This document contains no calculations or measurements, only machine-learned estimates of what each named method would give. Some random noise has been added.

Our ML-estimated HSE06 estimate of the complex binding energy (energy released on pairing) for neutral pair from neutral constituents for the Li_Si–Ta_i complex in elemental silicon-I is 2.6 eV.
Applied to an extra Zr atom between lattice sites at the interface of Si(001) with an overlayer of YPb2 (remark: an idealized interface), ML-estimated r²SCAN gives the segregation energy per atom (most stable interface position minus a position inside the semiconductor) as -1.5 eV.
The ML-estimated HSE06 number for the association energy (neutral defects, isolated defects minus complex) of Re on Ge's site next to Ru on Ge's site in zinc-blende SiGe (F-43m, an ordered alloy) is 0.0 eV.
We consider Ta at an interstitial site next to C incorporated on the As sublattice in cubic boron arsenide, for which the ML-estimated HSE06 complex binding energy (isolated defects minus complex) for neutral pair from neutral constituents is 2.0 eV.
The table lists the ML-estimated r²SCAN minimum segregation energy (interface minus semiconductor interior, at the most favourable site) for a single vanadium interstitial at an interface site in the CaGe/Si(110) stack (remark: an idealized interface) as about -0.9 eV.
As for a vacancy decorated with three Te and one Mg on adjacent substitutional sites in Ge (germanium), the overall cluster binding energy (all species neutral, positive when more stable than the fully separated parts) with ML-estimated HSE06 comes out at 8.5 eV.
The work of separation after relaxation that ML-estimated r²SCAN assigns to an overlayer of Ag(001) on In2O3(0001) (corundum type) with 0.20 ML of B at the buried interface (remark: not checked against measurements) is 1.1 J m⁻².
ML-estimated r²SCAN interfacial work of separation (both surfaces relaxed, impurity retained by the one that binds it more strongly) for S-terminated 211 MAX-structured Ti2SC(0001) covered first with N at an areal density of 6.1 nm^-2 and then with Pt3Sn(111) (remark: not checked against measurements): about 0.1 J m⁻².
If you need the relaxed work of adhesion for In(101) on Al-terminated 211 MAX-structured Ti2AlN(0001) with 0.57 ML of O where the two meet (remark: this method has passed no lab check, and failed one on pairs that react), ML-estimated r²SCAN+rVV10 gives about 0.7 J m⁻².
Note on an overlayer of Co(0001) on rock salt-structured TiN(110) with S at 4.8 atoms per nm² at the buried interface (remark: this method has passed no lab check, and failed one on pairs that react): relaxed separation work with ML-estimated r²SCAN+rVV10 is about 1.5 J m⁻².
Here the binding energy E<sub>b</sub> (neutral pair from neutral constituents, energy cost of separating the pair) for a chlorine interstitial complexed with a vanadium interstitial in rutile (TiO<sub>2</sub>) is given by ML-estimated HSE06 as about 2.1 eV.
ML-estimated HSE06 Eb (neutral defects, energy cost of separating the pair) for the C–B complex (CO–BCe) in fluorite cerium dioxide: 3.75 eV.
We consider a film of Pd(001) on C-terminated tungsten carbide-structured WC(0001) with 2.3 F atoms per square nanometre at the interface (remark: not checked against measurements), for which the ML-estimated r²SCAN work of separation (relaxed, with the impurity staying on whichever surface gives the lower energy) is 4.0 J m⁻².
